Rough figures, taken from calculations and perturbed at random

approximate HSE06 predicts that the 1NN complex of the Zr-on-Hf substitution with one Ti atom in place of a host Hf atom in HfO2 [Pca21] has a position of the -1/-2 level above the VBM of 5.06 eV.

approximate HSE06 predicts that a complex of the C_Si substitutional defect and a single Si vacancy at nearest-neighbour separation in SiGe, ordered as zinc blende (the real alloy is random) (remark: C_Si–v_Si(-2) can rearrange into a lower defect; C_Si–v_Si can rearrange into a lower defect) has a transition level above valence band (-1/-2) of 1.16 eV.